Estimates for ideal, clean interfaces

{"compound": "cubic PrH2(111) on cubic Ge(111)", "method": "ML-r2SCAN+rVV10", "remark": "this method failed a lab check: work of separation", "work of separation [J/m²]": 2.03}
{"compound": "orthorhombic PdGe(101) on orthorhombic Sr2Sn(001)", "method": "ML-r2SCAN+rVV10", "remark": "this method failed a lab check: work of separation", "work of separation [J/m²]": 1.73}
{"compound": "orthorhombic KCuO2(010) on trigonal SrGeTeO6(11-20)", "method": "ML-r2SCAN+rVV10", "work of separation [J/m²]": 0.4}
{"compound": "cubic Rb2TeCl6(110) on orthorhombic inverse perovskite Sr3SiO(100)", "method": "ML-r2SCAN+rVV10", "work of separation [J/m²]": 1.41}
{"compound": "hexagonal Hf5Si3(10-10) on rhombohedral NdAlO3(11-20)", "method": "ML-r2SCAN+rVV10", "remark": "this method failed a lab check: work of separation", "work of separation [J/m²]": 2.83}
{"compound": "cubic ScPt3(111) on hexagonal Hf2S(0001)", "method": "ML-r2SCAN+rVV10", "work of separation [J/m²]": 4.78}
{"compound": "body-centered cubic W(100) on rhombohedral ZnPdF6(12-32)", "method": "ML-r2SCAN+rVV10", "remark": "this method failed a lab check: work of separation", "work of separation [J/m²]": 5.37}
{"compound": "aluminium diboride-structured MgB2(10−11) covered by TiAl(101)", "method": "ML-r2SCAN+rVV10", "remark": "this method has passed no lab check, and failed one on pairs that react", "work of separation [J/m²]": 3.4}
{"compound": "tetragonal CuBSe2(101) on tetragonal ZnF2(100)", "method": "ML-r2SCAN+rVV10", "work of separation [J/m²]": 0.41}
{"compound": "Pm-3m TmAu(111) on P4/mmm TiAl(101)", "method": "ML-r2SCAN+rVV10", "work of separation [J/m²]": 2.68}
{"compound": "cubic ZrO2(110) on monoclinic Cu2SiS3(010)", "method": "ML-r2SCAN+rVV10", "work of separation [J/m²]": 1.86}
{"compound": "trigonal Sb2Te(0001) on tetragonal Nb5Te4(100)", "method": "ML-r2SCAN+rVV10", "work of separation [J/m²]": 0.2}
{"compound": "cubic FeRh(110) on cubic ScPt(110)", "method": "ML-r2SCAN+rVV10", "work of separation [J/m²]": 2.97}
{"compound": "L12-ordered CuAu3(110) on hexagonal WC(10-10)", "method": "ML-r2SCAN+rVV10", "work of separation [J/m²]": 2.86}
{"compound": "hexagonal Ti3Se4(10-10) on 1:2 ordered perovskite Ba3MgNb2O9(11-20)", "method": "ML-r2SCAN+rVV10", "remark": "this method failed a lab check: work of separation", "work of separation [J/m²]": 1.59}
{"compound": "Pm-3m BaNbO3(111) on Pm-3m ZrIr3(111)", "method": "ML-r2SCAN+rVV10", "work of separation [J/m²]": 4.63}
{"compound": "Pm-3m MgPd(100) on Fm-3m AgCl(110)", "method": "ML-r2SCAN+rVV10", "remark": "this method failed a lab check: work of separation", "work of separation [J/m²]": 1.76}
{"compound": "Cu3Au-type NbIr3(110) on tetragonal CuInS2(110)", "method": "ML-r2SCAN+rVV10", "remark": "this method failed a lab check: work of separation", "work of separation [J/m²]": 2.84}
{"compound": "hexagonal WN(0001) on cubic BaTe(100)", "method": "ML-r2SCAN+rVV10", "remark": "this method failed a lab check: work of separation", "work of separation [J/m²]": 1.54}
{"compound": "orthorhombic PtSi(101) on tetragonal VNi3(101)", "method": "ML-r2SCAN+rVV10", "work of separation [J/m²]": 5.1}
{"compound": "cubic LuS(100) on cubic Laves phase MgCu2(100)", "method": "ML-r2SCAN+rVV10", "work of separation [J/m²]": 1.62}
{"compound": "hexagonal LaGa2(0001) on CsCl-type ErMg(110)", "method": "ML-r2SCAN+rVV10", "work of separation [J/m²]": 2.5}
{"compound": "monoclinic TaTe2(20-1) on orthorhombic SiS2(100)", "method": "ML-r2SCAN+rVV10", "remark": "this method failed a lab check: work of separation", "work of separation [J/m²]": 0.16}
{"compound": "Fm-3m Cs2TeCl6(110) on Pca21 HfO2(110)", "method": "ML-r2SCAN+rVV10", "work of separation [J/m²]": 0.44}